Please note that all values here are machine-learned estimates of the indicated method's results, not actual calculations or measurements. Some random noise has been added.

Surrogate r2SCAN predicts the relaxed separation work for Pd2Si(11-21) (Fe2P structure) covered first with S at an areal density of 5.6 nm^-2 and then with TiN(001) (remark: not checked against measurements) to be about 0.6 J/m2.
If surrogate r2SCAN+rVV10 is used for Pd(001) on fluorite-type CdF2(111) with H impurities at 8.0e14 cm⁻² between them (remark: this method failed a lab check: a work of adhesion's change between two substrates), the resulting interfacial work of separation (both surfaces relaxed, impurity retained by the one that binds it more strongly) is 0.78 J/m².
The surrogate r2SCAN+rVV10 result for the work of separation (relaxed, with the impurity staying on whichever surface gives the lower energy) of Au(001) on TaC(001) (rock salt structure) with a sheet density of 1.3e15 H atoms per cm² between them (remark: this method has passed no lab check, and failed one on pairs that react) is 1.4 J/m2.
Within surrogate r2SCAN+rVV10, the relaxed separation work for LiTaO3(10-10) (lithium niobate structure) coated with Au(001), with a sheet density of 1.2e15 Si atoms per cm² at the boundary (remark: this method failed a lab check: a work of adhesion's change between two substrates) comes to 1.18 J/m².
The surrogate r2SCAN+rVV10 prediction for the relaxed work of separation (cost per unit area of detaching the film, with the impurity on the more favourable face) of α-MoB-type WB(110) covered first with 5.4 atoms/nm² of C and then with NiAl(110) (remark: this method has passed no lab check, and failed one on pairs that react) is about 3.2 J/m².
Method: surrogate r2SCAN+rVV10; property: relaxed separation energy per unit area; structure: the Sb(0001)/wurtzite-type ZnO(10-10) interface after the addition of 3.0e14 F atoms per square centimetre (remark: this method failed a lab check: a work of adhesion's change between two substrates); value: about 0.7 J/m².
We consider the Be(0001)/B-ended NbB2(0001) (aluminium diboride structure) stack with B at a dose of 6.9e14 cm^-2 between the layers (remark: not checked against measurements), for which the surrogate r2SCAN relaxed separation work is about 1.50 J/m2.
Our surrogate r2SCAN estimate of the relaxed adhesion energy (work per area to split the interface, minimized over which surface keeps the impurity) for the Os(0001)/PdCoO2(01-12) (delafossite structure) interface with 2.9 atoms/nm² of Cl (remark: not checked against measurements) is 0.4 J/m2.
